Rough figures, taken from calculations and perturbed at random

## α-Al2O3, C on O's site next to Y on Al's site
approximate HSE06 results
binding energy (positive if they attract) (C_O(0) + Y_Al(0) → C_O–Y_Al(0)): 0.23 eV

## zinc-blende ZnS (F-43m), Zn monovacancy adjacent to substitutional Na on the Zn site
approximate HSE06 results
remark: Na_Zn–v_Zn can rearrange into a lower defect
binding energy (positive if they attract) (Fermi level at mid-gap): -0.8 eV

## silicon, Au_Si-Mn_i pair
approximate HSE06 results
location of ε(0/-1) above the valence band edge: 1.03 eV

## zinc-blende SiGe (F-43m), C replacing a Si atom beside substitutional B on the Ge sublattice, an ordered alloy
approximate HSE06 results
remark: B_Ge–C_Si(-1) can rearrange into a lower defect; C_Si(0) can rearrange into a lower defect
binding energy (positive if they attract) (between neutral defects): -0.73 eV

## hexagonal La2O3, Hf substituting for La next to the H interstitial
approximate HSE06 results
binding energy (positive if they attract) (Hf_La(+1) + H_i(+1) → Hf_La–H_i(+2)): 0.23 eV

## rutile GeO2, single As atom replacing Ge in the first coordination shell of substitutional As on the Ge site
approximate HSE06 results
remark: at or just beyond a band edge in HSE06
distance of the 0/-2 level below the conduction band: -0.37 eV

## alpha-quartz SiO2 (P3221), single C atom replacing O and the Hf_Si substitutional defect on neighbouring sites
approximate HSE06 results
remark: C_O–Hf_Si(-1) has rearranged away from the named sites; C_O–Hf_Si(-2) has rearranged away from the named sites
-1/-2 ionization level above the VBM: 5.37 eV

## monoclinic HfO2, nearest-neighbor pair of Nb in place of one Hf atom and substitutional Ca on the Hf sublattice
approximate HSE06 results
ε(-2/-3) measured down from the conduction band edge: 0.75 eV

## wurtzite AlN, Ti occupying one Al site and Ge at a site normally held by Al side by side
approximate HSE06 results
+2/+1 charge-state transition energy above the VBM: 2.91 eV

## ZnTe, mobile interstitial Ca carrying total charge +2, zinc-blende
approximate r2SCAN results
migration barrier (in all three dimensions): 1.83 eV

## Ga2O3 (C2/m), O-site N with an adjacent O vacancy carrying total charge -1, β-phase
approximate HSE06 results
migration barrier (along [0 1 0]): 3.72 eV

## cubic diamond (C), Mg on C's site next to P on C's site
approximate HSE06 results
+1/0 level, VBM-referenced: 2.69 eV

## BAs (F-43m), Zr_B + V_B complex in charge state -2, zinc-blende
approximate HSE06 results
diffusion barrier (in all three dimensions): 3.05 eV

## InGaAs2 (P-4m2), P_As bound to a nearest-neighbour As vacancy carrying total charge +1, ordered zinc-blende
approximate HSE06 results
activation energy for migration (within the (0 0 1) plane): 2.17 eV

## bulk 2H-WSe2, complex of substitutional Ta on the W sublattice and a H interstitial
approximate HSE06 results
binding energy of the complex formed via Ta_W(-1) + H_i(+1) → Ta_W–H_i(0): 0.39 eV

## 2H-WS2, complex of one Re atom in place of a host W atom and substitutional O on the S site at nearest-neighbour separation
approximate HSE06 results
remark: the donor level of Re_W is probably too deep
pair binding energy for a Fermi level at the conduction band's bottom: -0.41 eV